Estimated by a model fitted to DFT

## LaTe(100) (Fm-3m) on top of ZnSnSb2(100) (I-42d)
estimated r2SCAN+rVV10 results
remark: this method failed a lab check: work of separation
separation work: 0.8 J/m²

## InBr(010) (Cmcm) on top of Te2SO7(010) (Pmn2_1)
estimated r2SCAN+rVV10 results
separation work: 0.2 J/m²

## PdHg(110) (P4/mmm) on top of Ir2Si(001) (Pnma)
estimated r2SCAN+rVV10 results
separation work: 2.6 J/m²

## Ta5B6(010) (Cmmm) on top of AuSn4(010) (Ccce)
estimated r2SCAN+rVV10 results
separation work: 2.2 J/m²

## Pm-3m MgAu(110) on I-42d CuBS2(101)
estimated r2SCAN+rVV10 results
remark: this method failed a lab check: work of separation
separation work: 1.4 J/m²

## P63/mmc V2GaC(0001) on Fddd TiSi2(111)
estimated r2SCAN+rVV10 results
separation work: 4 J/m²

## TaC(100) (Fm-3m) on top of Sr2Nb5O9(001) (P4/mmm)
estimated r2SCAN+rVV10 results
separation work: 1.3 J/m²

## Ir(100) (Fm-3m) on top of SnSe(100) (Pnma)
estimated r2SCAN+rVV10 results
remark: this method failed a lab check: work of separation
separation work: 2.1 J/m²